Estimates, from a fitted model

# ML-estimated energy gap [eV]
Ba3Mn2O7 1.67
Cd0.75Hg6.75As4Cl6 1.87
CrAg6S6 0.77
Al0.03In0.97P 1.44
Bi2Te2.9Se0.1 0.19
La(GaTe2)3 0.85
Mg0.97Al0.03O2H2 6.51
Ba2V3.8As0.2Te3O18 2.46